Rough figures, taken from calculations and perturbed at random

| compound | case | functional | remark | ε(+2/-2) referenced to the valence band edge [eV] |
|---|---|---|---|---|
| monoclinic HfO2 | substitutional Ba on the Hf site and a single C atom replacing O on neighbouring sites | approximate HSE06 | Ba_Hf–C_O(-2) has rearranged away from the named sites; the host may rearrange around Ba_Hf–C_O(-2) | 2.73 |